Estimated by a model fitted to DFT

ML-HSE06 gives Be on Zr's site next to Be on Zr's site in monoclinic ZrO2 (P21/c) (remark: shallow levels aren't counted) an ε(-1/-2) − E_v of 1.77 eV.